Surrogate-model predictions

formula  theory  remark  work of separation per unit area [J/m^2]
film of cubic Fe (100) on L12 VIr3 (100)  estimated r²SCAN+rVV10  -  5.39
F-43m GaSb(111)A on Pnma TlAgTe(001)  estimated r²SCAN+rVV10  -  0.65
film of fcc Pt (110) on orthorhombic CaNb2O4 (100)  estimated r²SCAN+rVV10  this method failed a lab check: work of separation  2.44
film of hexagonal Ti (0001) on hexagonal CaP (10-10)  estimated r²SCAN+rVV10  this method failed a lab check: work of separation  2.7
film of cubic DyH2 (111) on cubic TbHg (110)  estimated r²SCAN+rVV10  -  1.56
film of hexagonal ScB2 (10-11) on cubic MgSe2 (110)  estimated r²SCAN+rVV10  this method failed a lab check: work of separation  1.99
R-3m PdCoO2(0001) on I41/a BaMoO4(101)  estimated r²SCAN+rVV10  this method failed a lab check: work of separation  1.19
film of rhombohedral NdAlO3 (10-14) on half-Heusler TaRuSb (110)  estimated r²SCAN+rVV10  -  1.74